Estimated by a model fitted to DFT

Within estimated DFT-r2SCAN, interstitial vanadium diffusion in silicon carbide [P6<sub>3</sub>mc, hexagonal] (4H, 2+ charge state) is found to have a migration barrier of 2.92 eV.